Surrogate-model predictions

## 4H-SiC, N_C-Mn_i complex
ML-estimated HSE06 results
remark: shallow levels aren't counted
ε(+2/+1) − E_V: 1.44 eV

## α-quartz SiO2, complex of Ag at a Si site and a Hf_Si substitution
ML-predicted HSE06 results
remark: shallow levels aren't counted
thermodynamic -1/-2 level above the valence band: 3.66 eV